Machine-learning estimates, not calculations

## BN (F-43m), Re migration by the vacancy mechanism, zinc-blende, on B's site, paired with a vacancy of B, charge +1
ML-estimated r2SCAN results
energy barrier for diffusion (excluding formation): 4.19 eV

## GeO2 (P42/mnm), Ag_Ge + V_Ge complex in charge state -6, rutile
surrogate HSE06 results
hopping barrier for long-range diffusion: 2.32 eV